{"formula": "triclinic BrCl₇P₃Rh₃Se", "sg": "P1̄", "xc": "ML-r²SCAN+rVV10", "formation energy [eV per atom]": -0.8}